Formula, Symmetry, Case, Functional, Remark, Result
Hf2ON2, P1, interstitial H, "an ML model of the study of a defect (r2SCAN, against HSE06's band edges)", further charges may be stable, "energy of formation of the defect with the Fermi energy at the gap centre, in the growth limit that favours it 0.73 eV"
In₂S₃ (indium sulphide), "Pnma, orthorhombic", "Vac(In), at the allowed chemical potentials that minimize its formation energy", ML-r2SCAN+rVV10 with HSE06 band edges, further charges may be stable, E_form (E_F at midgap) 1.73 eV
KCdF₃ (potassium cadmium trifluoride), "Pnma, orthorhombic", "Cdᵢ, at the allowed chemical potentials that minimize its formation energy", ML-r2SCAN with HSE06 band edges, further charges may be stable, E_form (E_F at midgap) 0.15 eV
K₂LaNpO₆, "Fm3̄m, cubic", "Vac(Np), at the allowed chemical potentials that minimize its formation energy", ML-r2SCAN with HSE06 band edges, further charges may be stable, E_form (E_F at midgap) 6.28 eV
Ca₄LaO(BO₃)₃ (LaCOB), "Cm, monoclinic", "Si(B), at the allowed chemical potentials that minimize its formation energy", ML-r2SCAN with HSE06 band edges, further charges may be stable, E_form (E_F at midgap) 0.83 eV
MgBeSn2As4, I-4, Sb on Sn's site, "an ML model of the study of a defect (r2SCAN+rVV10, against HSE06's band edges)", further charges may be stable, "energy of formation of the defect with the Fermi energy at the gap centre, in the growth limit that favours it 0.77 eV"
Sr₂MnP₂, "Ibam, orthorhombic", "Pᵢ, at the allowed chemical potentials that minimize its formation energy", ML-r2SCAN+rVV10 with HSE06 band edges, further charges may be stable, E_form (E_F at midgap) 1.69 eV
Co₂Ge₃Te₃, "R3̄, rhombohedral", "Se(Te), at the allowed chemical potentials that minimize its formation energy", ML-r2SCAN with HSE06 band edges, further charges may be stable, E_form (E_F at midgap) 0.12 eV